BaLa$_{4}$S$_{5}$ (space group C2/m) by ML-r2SCAN+rVV10 → plasma energy ħω_p 3.99 eV
GeVTe$_{3}$ (space group P$\bar{1}$) by ML-r2SCAN+rVV10 → plasma energy ħω_p 0.72 eV
Sr4GaSn3 (space group Pmm2) by ML-r2SCAN, from the Fermi surface → direction-averaged plasma frequency 2.10 eV
ZnIn3Sn (space group Pmmm) by ML-r²SCAN → plasma energy ħω_p 8.08 eV
Ru$_{5}$Al$_{6}$Ge (space group Immm) by ML-r²SCAN → plasma energy ħω_p 3.62 eV
orthorhombic Co2NdGe (space group Pnma) by ML-r²SCAN → plasma energy ħω_p 1.82 eV
BaZrP$_{2}$ (space group R$\bar{3}$m) by ML-r2SCAN+rVV10 → plasma energy ħω_p 1.86 eV
ScCoSn (space group Cmcm) by ML-r²SCAN → ħω_p (r²SCAN) 2.37 eV
ZrTi3N2 (space group Amm2) by ML-r²SCAN → plasma energy ħω_p 3.69 eV
Sc$_{2}$GeMoN$_{4}$ (space group P2/m) by ML-r²SCAN → plasma energy ħω_p 3.19 eV
Zr$_{11}$TaMnN$_{10}$ (space group C2/m) by ML-r²SCAN → plasma energy ħω_p 2.99 eV
Sc12Ni5Zn (space group Immm) by ML-r²SCAN → plasma energy ħω_p 1.58 eV
Ta$_{11}$Au$_{2}$C$_{9}$ (space group R3m) by ML-r2SCAN, from the Fermi surface → direction-averaged plasma frequency 2.91 eV
PoAs$_{6}$Pd$_{2}$Pt (space group R$\bar{3}$m) by ML-r2SCAN+rVV10 → plasma energy ħω_p 3.54 eV
La$_{3}$Pd$_{4}$Zn$_{2}$ (space group C2/m) by ML-r²SCAN → plasma energy ħω_p 3.56 eV
Mg$_{4}$Au$_{5}$Al (space group F222) by ML-r²SCAN → plasma energy ħω_p 6.66 eV
Y$_{4}$PtAsS$_{2}$ (space group P2/m) by ML-r²SCAN → plasma energy ħω_p 2.84 eV
PdAu$_{4}$In (space group C2/m) by ML-r²SCAN → plasma energy ħω_p 7.17 eV
GaTa$_{4}$Te$_{4}$S$_{4}$ (space group F$\bar{4}$3m) by ML-r2SCAN+rVV10 → plasma energy ħω_p 0.96 eV
Co$_{3}$Ga$_{2}$ (space group Pmna) by ML-r²SCAN → plasma energy ħω_p 3.76 eV
Y$_{3}$Co$_{2}$ (space group P2/m) by ML-r²SCAN → plasma energy ħω_p 1.50 eV
NiPd2Pt2 (space group C2/m) by ML-r²SCAN → plasma energy ħω_p 5.17 eV
SrAl$_{2}$Si$_{2}$ (space group P$\bar{6}$m2) by ML-r²SCAN → plasma energy ħω_p 1.92 eV
WCu5 (space group Cmmm) by ML-r²SCAN → plasma energy ħω_p 4.96 eV